Estimates, from a fitted model

Columns: ML-estimated elastic stiffness constant C11 [GPa]; ML-estimated Debye temperature θ_D [K]; ML-estimated highest zone-centre phonon frequency [THz]; ML-estimated Vickers hardness [HV]
Yb$_{0.1}$Nd$_{0.9}$: 49.9 153 3.77 51
Yb$_2$Al$_5$B$_2$Mo$_5$: 272 395 16.9 830
Ba0.04Ca0.96F2: 154 490 10.5 179
Sr$_{0.14}$La$_{1.86}$MnO$_4$: 210 399 18.9 583
YbGe$_3$: 131 292 6.82 295
CeNiOs: 199 210 8.36 662
Fe$_{0.99}$Mn$_{0.01}$O$_2$H$_2$: 103 443 109 306
Nb$_{0.34}$Mo$_{0.66}$: 354 370 9.32 555